Surrogate-model predictions for real and hypothetical materials (not first-principles results)

At the ML-r²SCAN+rVV10 level, hexagonal BaPt6TlNi2 (#191) shows a predicted band gap of 0.00 eV.
According to ML-r²SCAN+rVV10 with HSE06 band edges, NaCl-type ThP(100) on a t-ZrO2(001) substrate, coincidence cell 2 (remark: this method failed a lab check) has an electron barrier of 0.82 eV.
According to an ML model of a learned potential, amorphous Te0.96La0.04OxNy (N/(N+O) = 0.37) has a density of 4.76 g/cm³.
At the ML-r²SCAN+U+rVV10 level, triclinic RbTlBr3Cl (#1) shows an electron effective mass of 0.67 m_e.
According to ML-r2SCAN, a V3Ir contact on diamond(111) has an interface energy of 3.58 J/m².
At the ML-r²SCAN+rVV10 level, the orthorhombic TaNiSi (111) surface (#62) shows a surface energy of 2.93 J/m2.
According to ML-HSE06, orthorhombic CaMg2InAgTe5 (#44) has a predicted band gap of 1.61 eV.
At the ML-r2SCAN level, the tetragonal Ti8W7 (211) surface (#136) shows a work function of 3.86 eV.
At the ML-r²SCAN+rVV10 level, the SnPS3 homobilayer (remark: this method failed a lab check) shows a work of separation of 0.241 J/m².
At the ML-r²SCAN+rVV10 with HSE06 band edges level, the point defect Ga_{i} in hexagonal gallium antimonide (GaSb) (#186) (in the growth that favours it most) (remark: further charges may be stable) shows a formation energy with Fermi level in mid gap of 1.56 eV.
According to ML-r²SCAN+rVV10, a tetragonal MnAl(101)/C49 ZrSi2(010) stack (remark: this method failed a lab check) has a work of separation of 3.49 J/m².
At the ML-r²SCAN+rVV10 level, amorphous Al22C63N15 (density 2.460 g/cm³) (remark: a learned potential made the glass) shows a formation energy of 0.05 eV/atom.
At the ML-r²SCAN+rVV10 level, the (110) surface of Sr6Bi2PSe (P21/c) shows a surface energy of 0.60 J/m2.
According to ML-r²SCAN, quasi-harmonic to first order, U3Au3Ga4 (I-43d) has a mean linear thermal expansion at 300 K by r2SCAN of 13.5 10⁻⁶/K.
According to ML-HSE06 + SOC, In0.75Ga0.25As0.8125Sb0.1875/GaSb on In0.875Al0.125P(001) (remark: this method failed a lab check) has a hole barrier from the first layer into the second of -0.52 eV.
According to ML-r2SCAN, a dilute Sn solute in W (Im-3m) has a heat of solution from its element of 1.84 eV.
According to ML-r2SCAN, Rb2Mn2Co3H21C6 (I4mm) has an electron effective mass of 2.59 m_e.
According to ML-r2SCAN, a Ti2Ga3 contact on 3C-SiC(001) has an interface energy of 2.02 J/m².
At the ML-r²SCAN with HSE06 band edges level, Ge on Li's site in Li2PbGeO4 (I-42m) (remark: further charges may be stable) shows a transition level above valence band (0/-1) of 3.45 eV.
According to ML-r²SCAN+rVV10, Ba2YGaS5 (P21/c) has an electron effective mass of 0.62 m_e.
At the ML-r²SCAN+rVV10 level, the Mo(100)–monolayer WSi2N4 interface shows a unrelaxed work of separation of 1.01 J/m².
According to ML-HSE06 + SOC, In0.1875Ga0.8125As0.5Sb0.5/CdSe on In0.375Al0.625As(001) (remark: this method failed a lab check) has an electron barrier from the first layer into the second of -0.50 eV.
At the ML-r²SCAN+rVV10 with HSE06 band edges level, a film of cubic Si(100) on cubic GaAs(100) shows a valence offset (film less substrate) of 0.00 eV.
At the ML-r2SCAN level, monoclinic TlIn5Te6Se2 (#13) shows a predicted band gap of 1.40 eV.
According to ML-r2SCAN, the triclinic CaTaO3 (02-3) surface (#2) has an ionization potential of 2.98 eV.
According to ML-DD-RSH-CAM with spin-orbit coupling, triclinic CsK3Li14Sb6 (#1) has a predicted band gap of 1.55 eV.
According to ML-r²SCAN+rVV10, amorphous Hf0.49Lu0.27Ti0.16Si0.08O1.865 (remark: a learned potential made the glass) has a formation energy of -3.63 eV/atom.
According to ML-r2SCAN, tetragonal ZrIrSiN (#129) has a bulk modulus of 236 GPa.
At the ML-r2SCAN level, orthorhombic ScHf2Co4Mn4 (#71) shows a predicted band gap of 0.00 eV.
According to ML-HSE06, triclinic SrScIO6 (#2) has a predicted band gap of 4.54 eV.
At the ML-r2SCAN level, amorphous Hf0.89Ba0.06Sr0.05OxNy (N/(N+O) = 0.7) (remark: a learned potential made the glass) shows a static dielectric constant of 23.6.
According to ML-r²SCAN+rVV10, the CuAu(101)/rutile-type ZnF2(100) interface (remark: this method failed a lab check) has a work of separation of 0.51 J/m².